Estimated by a model fitted to DFT

Task: estimate the estimated r2SCAN result for mobile interstitial Al in the 0 charge state in zinc-blende ZnTe.
Answer: migration barrier 0.97 eV

Task: estimate the ML-r2SCAN result for Ta_Ga bound to a nearest-neighbour Ga vacancy in the -1 charge state in β-Ga2O3.
Answer: diffusion barrier 2.71 eV

Q: What does surrogate r2SCAN give for interstitially diffusing I in the -1 charge state in zinc-blende InP?
A: The activation energy for migration is 0.93 eV.

Task: estimate the ML-predicted HSE06 result for the 0 state of O_N–V_N pair in Si3N4 (β-phase).
Answer: migration energy 5.11 eV

Task: estimate the ML-predicted r2SCAN result for Sn_i in charge state +2 in garnet Y3Al5O12.
Answer: energy barrier for diffusion (excluding formation) 1.13 eV

Task: estimate the surrogate r2SCAN result for diffusing Ta interstitials in the +1 charge state in CaF2 (fluorite-type).
Answer: migration barrier 1.57 eV

Q: What does ML-r2SCAN give for interstitial Mn diffusion in YOF (R-3m) (rhombohedral, charge +2)?
A: The migration barrier is 2.06 eV.

Task: estimate the ML-r2SCAN result for the Te_O–V_O complex with charge 0 in zircon, ZrSiO4.
Answer: kinetic barrier to long-range diffusion 4.34 eV

Q: What does surrogate HSE06 give for selenium migration by the vacancy mechanism in TiO2 (P42/mnm) (rutile, on O's site, paired with a vacancy of O, charge +2)?
A: The diffusion barrier is 1.9 eV.

Task: estimate the ML-predicted r2SCAN result for Ta_i in the +3 charge state in GaAs (zinc-blende).
Answer: kinetic barrier to long-range diffusion 1.69 eV

Task: estimate the surrogate r2SCAN result for interstitially diffusing S with charge -2 in LiTaO3 (R3c) (rhombohedral).
Answer: migration barrier 1.23 eV

Task: estimate the ML-estimated HSE06 result for interstitially diffusing Ag in the +1 charge state in ZrO2 (tetragonal).
Answer: long-range migration barrier 1.68 eV

Q: What does estimated r2SCAN give for Ge-site Sb with an adjacent Ge vacancy in the 0 charge state in germanium?
A: The energy barrier for diffusion (excluding formation) is 0.89 eV.

Q: What does ML-estimated r2SCAN give for Ru_int [0] in zinc-blende CdTe?
A: The activation energy for migration is 0.77 eV.

Q: What does ML-predicted r2SCAN give for Te migration by the vacancy mechanism in HfSiO4 (I41/amd) (zircon-type, on O's site, paired with a vacancy of O, charge 0)?
A: The migration barrier is 4.23 eV.

Q: What does surrogate HSE give for vanadium interstitial migration in Si (Fd-3m) (diamond-cubic, q = +1)?
A: The migration barrier is 1.25 eV.